- NbCr2 on CdS(000-1): ML-r2SCAN with HSE06 band edges (remark: this method failed a lab check) electron barrier 0.39 eV
- YIr2 on Si(110): ML-r2SCAN with HSE06 band edges (remark: this method failed a lab check) electron barrier 0.54 eV
- TaV2 in contact with α-Ga2O3(11-20): ML-r2SCAN with HSE06 band edges (remark: this method failed a lab check) electron barrier 0.34 eV
- Hf2Ga in contact with InP(110): ML-r2SCAN with HSE06 band edges (remark: this method failed a lab check) electron barrier 0.27 eV